Formula & Space group & System & Theory & Remark & (-/0) defect level above the top of the valence band [eV] \\
\hline
Ba$_{3}$HfF$_{10}$ & Cmcm & Ti substitutional on Hf & ML-HSE & further charges may be stable & 6.2 \\